According to ML-r2SCAN+U, Mo3 Pd4 S14 [No. 121] has a magnetization M of 0.001 μB/atom.